ML-DFT (r2SCAN) predicts that YAu6Ca in Fmmm has a bulk modulus of 100 GPa.

ML-DFT (r2SCAN) predicts that NbW on an a-HfO2 substrate (remark: a learned potential made the glass) has an unrelaxed W_sep of 3.1 J m⁻².

ML-DFT (r2SCAN) predicts that the (010) surface of CsKGeO3 in C2/m has an ionisation energy of 4.0 eV.

ML-r2SCAN+rVV10 predicts that a-(ZrO2)0.76(BaO)0.24 (remark: a learned potential made the glass) has a per-atom formation energy of -3.6 eV per atom.

ML-DFT (r2SCAN) predicts that the (102) surface of Ba5Sb2S2 in P4/mmm has an ionisation energy of 2.7 eV.

ML-DFT (r2SCAN) gives NaLuFe4C4 in #164 a bulk modulus of 125 GPa.

ML-r2SCAN+rVV10 predicts that a-(SiO2)0.844(Ta2O5)0.156 (remark: a learned potential made the glass) has a mass per unit volume of 3.7 g cm⁻³.

ML-r2SCAN+U gives Zn3Cr2O8 in #20 a modulus of elasticity in shear of 43 GPa.

ML-DFT (r2SCAN) predicts that the (001) surface of Mo3Au2Zn6 in Immm has an electron work function of 4.6 eV.

ML-DFT (r2SCAN) predicts that SrRh2Ti in #59 has a free-carrier plasma frequency of 3.0 eV.

ML-r2SCAN on a learned potential's paths gives Zn vacancy migration in zinc fluoride in #136 (ion charge: 2, path: the easiest) an E_mig of 0.8 eV.

ML-DFT (r2SCAN) predicts that Se in dilute solid solution in zirconium in #194 has a solution energy E_sol (elemental solute reference) of -1.2 eV.

ML-DFT (r2SCAN) gives amorphous Si62Ta38 oxynitride with 30% N (remark: a learned potential made the glass) a ΔE_form of -2.3 eV per atom.

ML-DFT (r2SCAN) predicts that Cs4CaCu3F12 in #204 has a hole effective mass of 22 m_e.

ML-DFT (r2SCAN) gives Zn2Cu2H6Pd5Rh5 in #107 an average linear thermal expansion coefficient at 300 K of 12 ppm/K.

ML-DFT (r2SCAN) gives one niobium and one cobalt atom with their lattice sites swapped in NbCo in #123 (charge: 0) a ΔE for site exchange of a nearby atom pair of 1.6 eV.

ML-r2SCAN with HSE06 band edges gives Sc2Sb on ZnSe(001) (remark: this method failed a lab check) an Ec − EF at the interface of 0.6 eV.

ML-DFT (r2SCAN) gives Re3Ti on an a-HfO2 substrate, with 2 O/nm² at the interface (remark: a learned potential made the glass; this method failed a lab check) an effective gate work function φm,eff of 4.0 eV.

ML-r2SCAN+U+rVV10 predicts that the (211) surface of Ho8Cr7SbO32 in I222 (remark: 4f levels left out) has an ionisation energy of 5.6 eV.

ML-RPBE gives Ta3Al7(4 0 -1) in #12 a RPBE-calculated hydrogen adsorption energy ΔE_H* of -0.5 eV.

ML-DFT (r2SCAN) predicts that MgPd6As in #148 has a free-carrier plasma frequency of 3.8 eV.

ML-r2SCAN+rVV10 with HSE06 band edges predicts that Fm-3m SnF3(110) on P63mc ZnO(10-10) has a valence band lineup (SnF3 measured from ZnO) of 0.0 eV.

an ML model of the study of adsorption in HSE06+D4 (starting from r2SCAN's structures) predicts that Ba3NiCu2(1 1 0) in #63 has a HSE06-D4 adsorption energy of CO of -1.7 eV.

an ML model of the study of adsorption in HSE06 (starting from r2SCAN+rVV10's structures) predicts that MgGa3Te4(1 0 0) in #12 has a ΔE_ads(CO) at the HSE06 level of 0.0 eV.